Q: What does ML-r2SCAN+U give for hexagonal F₈PtO₆ (P6₃cm)?
A: The Debye temperature of the mean phonon frequency is 716 K.

Task: estimate the ML-r2SCAN meta-GGA result for monoclinic Pb(TeO₃)₂ (P2₁/c).
Answer: estimated least direct gap with spin-orbit coupling 2.5 eV

Q: What does ML-r2SCAN meta-GGA give for CoCu3 (I4/mmm)?
A: The universal anisotropy index is 2.1.

Q: What does ML-r2SCAN meta-GGA give for rhombohedral LaAl₂Cu₂Sn₂ (R3̄m)?
A: The states at Fermi level is 0.24 per eV per atom.

Q: What does ML-r2SCAN meta-GGA give for monoclinic RbCdGeAs₂ (Cc)?
A: The highest phonon frequency is 272 cm-1.

Task: estimate the ML-r2SCAN+SOC result for monoclinic HfZr₂PtSe₈ (C2/c).
Answer: valence spin splitting 0.0 meV

Q: What does ML-r2SCAN+U give for orthorhombic MnIn₂MoO₈ (Cmmm)?
A: The log moment slope with log volume is 0.5.

Q: What does ML-r2SCAN meta-GGA give for tetragonal Hf₃Pt₁₂Zn (P4/mmm)?
A: The highest plasma frequency is 3.2 eV.